BaMg2TiZn3Ag (P21/c); ML-r2SCAN; E_form -0.13 eV per atom
ScSb in contact with ZnO(000-1); ML-r²SCAN with HSE06 band edges (remark: this method failed a lab check); Schottky barrier Φn 0.13 eV
Zn2GeO4 (Pbam, No. 55); ML-r²SCAN+U and HSE06; static dielectric constant κ 15.7
amorphous Se-Sb-Te-S (18 at.% Sb, 17 at.% Te and 8 at.% S, balance Se); ML-r²SCAN+rVV10 (remark: a learned potential made the glass); ΔE_form -0.02 eV per atom
WP3 (P21/m, No. 11), (001) surface plane; ML-r2SCAN; surface energy σ 0.80 J/m^2
junction between GaSb0.5As0.5 and In0.8125Ga0.1875As0.1875P0.8125 on InP(001); ML-HSE06+SOC (remark: this method failed a lab check); valence band offset (GaAs0.5Sb0.5 relative to In0.8125Ga0.1875As0.1875P0.8125) 0.68 eV
amorphous Si94Sc6 oxynitride with 26% N; ML-HSE06 (remark: a learned potential made the glass); estimated Eg including tail states 4.49 eV
Ni4CuGa (C2/m), neutral Ni vacancy, Ni-rich; ML-r2SCAN; E_form 0.90 eV
GeB4O7 (P2/c, No. 13), (111) surface plane; ML-RPBE; E_ads(N) from RPBE 1.98 eV
BiP2O6F (P42/mcm, No. 132); ML-r²SCAN+rVV10; effective mass of holes 1.64 mₑ
La4Ga2O (I4/mmm, No. 139); ML-r²SCAN+rVV10; estimated electronic band gap 0.00 eV
Cr(110)/KCl(001) (rock salt structure) interface; ML-r²SCAN+rVV10 with HSE06 band edges; Schottky barrier Φn 1.82 eV
ScTi2O5 (C2/c, No. 15); ML-r2SCAN; E_form -3.41 eV per atom
orthorhombic YSi(010)/cubic Ho2O3(110) contact; ML-r²SCAN+rVV10 with HSE06 band edges (remark: this method failed a lab check; 4f levels left out); Schottky barrier Φn 1.07 eV
amorphous B0.9Al0.1Se1.5/Ge; ML-r²SCAN with hybrid band edges (remark: a learned potential made the glass; this method failed a lab check); conduction band offset (B0.9Al0.1Se1.5 relative to Ge) 2.23 eV
anti-Th3P4-type La4Sb3; ML-r²SCAN+rVV10; B0 60 GPa
Cu3W on amorphous Al2O3; ML-r2SCAN (remark: a learned potential made the glass; this method failed a lab check); EWF 4.04 eV
Ti3Te2Se2 (F-43m, No. 216), (100) surface plane; ML-r2SCAN; work function φ 4.43 eV
Te6S3O20 (Pmn21); ML-HSE06; E_form -1.08 eV per atom
Ca2NiAu3 (Pmm2); ML-r2SCAN; E_form -0.58 eV per atom
Mn2O2 (P63/mmc, No. 194), (10-11) surface plane; ML-r²SCAN+rVV10; surface energy σ 1.30 J/m^2
SrMgO2 (P4/mmm, No. 123), V_{O} migration, path: the easiest; ML-r²SCAN on a learned potential's paths; diffusion barrier 0.64 eV
La4MnCoAg2C2 (R-3m, No. 166); ML-r2SCAN; shear modulus G 30.4 GPa
ZrNF (R-3m, No. 166), T/K = 300; ML-r²SCAN+rVV10; κ_lat without phonon-isotope scattering 8.8 W/(m K)